Predictions of a model fitted to DFT for materials that may not exist:

| crystal | symmetry | functional | remark | result |
|---|---|---|---|---|
| Mg2ZnCdPo2S2 | I-42m | ML-r²SCAN | - | ΔE$_f$ -0.9 eV/atom |
| HoNiGe | Pnma, orthorhombic | ML-r²SCAN | 4f levels left out | estimated VBM–CBM gap 0.0 eV |
| orthorhombic molybdenum trioxide (100)/tetragonal barium triselenide (001) | - | ML-r2SCAN+rVV10 | this method failed a lab check | ideal work of separation 0.3 J/m2 |
| CaGe$_2$S$_2$ | P$\bar{3}$m1, trigonal | ML-r2SCAN+rVV10, quasi-harmonic to first order | - | mean linear thermal expansion coefficient at 300 K from r2SCAN 9 ppm/K |
| NiPd4O5 | P42/m | ML-r²SCAN | - | modulus of elasticity in shear 42 GPa |
| Ca$_3$Fe$_2$Ga$_3$ | Cmcm, orthorhombic | ML-r²SCAN | - | ΔE$_f$ -0.2 eV/atom |
| interface of calcium zirconate with barium titanate on a (001) KTa$_{0.75}$Nb$_{0.25}$O$_3$ substrate | - | an ML model of a dielectric-dependent hybrid + spin-orbit coupling | this method failed a lab check | valence band offset ΔE$_v$ (positive if lower in the second layer) -0.8 eV |
| SrCrNiP$_2$ | I$\bar{4}$m2, tetragonal | ML-GGA-PBEsol | - | ΔE$_f$ -0.8 eV/atom |